Estimated by a model fitted to DFT

| Compound | Symmetry | System | Method | Remark | Result |
|---|---|---|---|---|---|
| monoclinic HfO2 | P21/c | Ag_Hf substitution paired with Al replacing a Hf atom | estimated HSE06 | shallow levels aren't counted | ε(-3/-4) − E_V 2.46 eV |
| α-Al2O3 | R-3c | complex of Mn on the Al sublattice and an interstitial Mn atom at nearest-neighbour separation | ML-HSE06 | - | complex binding energy with E_F at mid-gap 1.45 eV |
| 3C-SiC | - | 1NN complex of substitutional B on the C site with one Zn atom in place of a host C atom | estimated HSE06 | - | binding energy for E_F pinned at the conduction band's bottom -0.67 eV |
| monoclinic ZrO2 | - | Fe on Zr's site next to Li on Zr's site | ML-predicted HSE06 | - | pair binding energy at total charge +2 0.26 eV |
| wurtzite GaN | - | F on N's site next to Se on N's site | surrogate HSE06 | - | binding energy in the neutral charge state 0.71 eV |